Q: What does ML-r²SCAN+rVV10 give for the body-centered cubic V(100)/cubic GeTe(111) interface (remark: this method failed a lab check)?
A: The work of separation is 3.0 J/m².

Q: What does ML-r²SCAN give for amorphous Hf50Cu36Sc14 oxide (remark: a learned potential made the glass)?
A: The static dielectric constant is 19.

Task: estimate the ML-r²SCAN result for CuCd2GaSe4 [I-4].
Answer: electronic permittivity by r2SCAN 8

Q: What does ML-r²SCAN with HSE06's shift give for a-Ba0.61In0.26Ca0.13O0.35N0.52 (remark: a learned potential made the glass; this method failed a lab check)?
A: The estimated Tauc gap is 2.2 eV.